Surrogate-model predictions

Q: What does estimated r²SCAN+rVV10 give for a titanium aluminide (110) [P4/mmm]/copper gallium diselenide (110) [I4̄2d] stack (remark: this method failed a lab check: work of separation)?
A: The work of separation is 1.69 J/m².

Task: estimate the estimated r²SCAN+rVV10 result for a silicon carbide (110) [F4̄3m]/cadmium tin arsenide (110) [I4̄2d] stack.
Answer: work of separation 1.62 J/m²

Q: What does estimated r²SCAN+rVV10 give for a lanthanum monotelluride (100) [Fm3̄m]/CuAu(101) [P4/mmm] stack?
A: The work of separation is 1.82 J/m².

Q: What does estimated r²SCAN+rVV10 give for a film of Al₃Sc(111) on tungsten trioxide (1̄01) (remark: this method failed a lab check: a work of adhesion's change between two substrates)?
A: The work of separation is 1.43 J/m².

Q: What does estimated r²SCAN+rVV10 give for a LaPt₂(111) [Fd3̄m]/palladium diantimonide (100) [Pa3̄] stack?
A: The work of separation is 2.21 J/m².

Q: What does estimated r²SCAN+rVV10 give for Ca(111) on OsO2(101) (rutile structure) (remark: this method has passed no lab check, and failed one on pairs that react)?
A: The work of separation is 3.07 J/m².

Q: What does estimated r²SCAN+rVV10 give for a scandium diboride (0001) [P6/mmm]/TiIr₃(100) [Pm3̄m] stack?
A: The work of separation is 6.16 J/m².

Q: What does estimated r²SCAN+rVV10 give for a ruthenium aluminide (100) [Pm3̄m]/zirconium trialuminide (101) [I4/mmm] stack?
A: The work of separation is 5.48 J/m².

Q: What does estimated r²SCAN+rVV10 give for a calcium(111) [Fm3̄m]/titanium monoxide (201̄) [C2/m] stack?
A: The work of separation is 1.52 J/m².